Rough figures, taken from calculations and perturbed at random.

With the approximate DFT-r2SCAN functional, the lowest energy found relative to the nearest pair (charge +2, 4.31 Å apart) for a complex of a F-on-O substitution and a Zr-on-In substitution in bixbyite diindium trioxide works out to 0.11 eV.
The approximate PBE0 value of the transition level above valence band (+4/+3) for La on Zr's site next to N on O's site in monoclinic ZrO2 (P21/c) (remark: the host may rearrange around La_Zr–N_O(+4)) is about 1.99 eV.
Modelling H as an interstitial at the interface of Al0.25Ga0.75As on GaAs(001) (1.56×10¹⁴ per cm²) with approximate DFT-r2SCAN, one finds that the segregation energy (from the interior of GaAs) is about -0.06 eV.
We consider a complex of a F-on-O substitution and an O-on-N antisite in orthorhombic disilicon dinitride oxide (Si₂N₂O) (Cmc2₁), for which the approximate PBE0 binding energy (positive if they attract) (F_O(+1) + O_N(+1) → F_O–O_N(+2)) is about -0.55 eV.
If you need the binding energy (positive if they attract) (N_O(-1) + v_O(0) → N_O–v_O(-1)) for a complex of a N-on-O substitution and an O monovacancy in low quartz (silicon(IV) oxide), approximate PBE0 gives about 0.0 eV.
If approximate r²SCAN (VASP, relaxed) is used for the As-on-Si defect in atomic layer 2 (site 1, next to 4 Si atoms) of the Si/amorphous Ti₀.₃₃Si₀.₆₇ junction, sample 2, the resulting shift of the electron barrier is about -0.33 eV.
When a (101̄1) grain boundary in Ru with C at interstitial sites 2 and 3 is treated with approximate LDA (VASP, on a learned potential's structure, grain ang: 16, mesh ang: 48, relaxed ang: 10), the segregation energy per defect is -0.54 eV.
With exchange and correlation described by approximate r²SCAN+rVV10 with HSE06 band edges, the electron barrier for single-layer HfSe₂ contacted by Al(100) (remark: this method failed a lab check: a barrier's change between two contacts, against spectra) is 0.1 eV.
